Estimates for ideal, clean interfaces

With ML-predicted r2SCAN+rVV10, we obtain for tetragonal zirconia(100) deposited on bismuth oxyfluoride (001) a work of separation (WoS) of 0.78 J/m2. With ML-predicted r2SCAN+rVV10, we obtain for beryllium selenide (110) deposited on scandium oxide (110) a work of separation (WoS) of 1.8 J/m2. With ML-predicted r2SCAN+rVV10, we obtain for the polar orthorhombic hafnia-structured hafnium oxide (110)–lead(001) interface (remark: this method failed a lab check: a work of adhesion's change between two substrates) an interfacial cleavage energy of 0.68 J/m2. Calculations on nickel carbide (101̄4) deposited on titanium monoselenide (101̄0) with ML-predicted r2SCAN+rVV10 yield a work of separation (WoS) of 2.49 J/m2.